Surrogate-model predictions

| crystal | theory | remark | result |
|---|---|---|---|
| I41/amd Sn(110) on Fm-3m SrS(100) | estimated r2SCAN+rVV10 | this method failed a lab check: work of separation | work of separation (WoS) 0.42 J m⁻² |
| Cmcm BaZnOS(010) deposited on Fddd RuAl2(001) | estimated r2SCAN+rVV10 | - | work of separation (WoS) 0.9 J m⁻² |
| P6_222 NbGe2(10-10) deposited on P6_3/mmc Ru(10-11) | estimated r2SCAN+rVV10 | - | work of separation (WoS) 4.45 J m⁻² |
| Pna2_1 MgGeN2(100) deposited on Fm-3m CaO(100) | estimated r2SCAN+rVV10 | - | work of separation (WoS) 1.24 J m⁻² |
| Pm-3m Ti3InN(100) deposited on P2_1/c TlAsS2(001) | estimated r2SCAN+rVV10 | this method failed a lab check: work of separation | work of separation (WoS) 2.94 J m⁻² |
| I-4 Zr3Te(100) deposited on Fm-3m Co2FeGa(100) | estimated r2SCAN+rVV10 | - | work of separation (WoS) 3.47 J m⁻² |
| I4/m Ti5Se4(100) deposited on P-4m2 AlInAs2(100) [zincblende (110)] | estimated r2SCAN+rVV10 | this method failed a lab check: work of separation | work of separation (WoS) 0.45 J m⁻² |
| I4_1/amd Sn(110) deposited on P-3m1 CaZn2As2(0001) | estimated r2SCAN+rVV10 | this method failed a lab check: work of separation | work of separation (WoS) 0.74 J m⁻² |
| Pm-3m Sr3SnO(100) deposited on Pm-3m TbMg(100) | estimated r2SCAN+rVV10 | - | work of separation (WoS) 1.93 J m⁻² |
| Pmmn Ag3Sn(100) deposited on Pmc2_1 AlInN2(100) [wurtzite (11-20)] | estimated r2SCAN+rVV10 | this method failed a lab check: work of separation | work of separation (WoS) 1.65 J m⁻² |
| Na(110)/SrMoO3(110) stack | estimated r2SCAN+rVV10 | this method has passed no lab check, and failed one on pairs that react | interfacial cleavage energy 0.8 J m⁻² |
| Pbcn FeAl3Si2(001) deposited on Pm-3m NbIr3(100) | estimated r2SCAN+rVV10 | - | work of separation (WoS) 5.49 J m⁻² |
| C2/c SrGeO3(10-1) deposited on R-3m Ca2AsI(0001) | estimated r2SCAN+rVV10 | - | work of separation (WoS) 0.55 J m⁻² |
| I4/mcm Ta5Ge3(110) deposited on Pnma NiSi(111) | estimated r2SCAN+rVV10 | - | work of separation (WoS) 4.02 J m⁻² |
| F-43m BeSe(110) on Immm RbO(011) | estimated r2SCAN+rVV10 | - | work of separation (WoS) 0.32 J m⁻² |
| Pm-3m SrTiO3(110) on I4/mmm BaO2(001) | estimated r2SCAN+rVV10 | - | work of separation (WoS) 0.63 J m⁻² |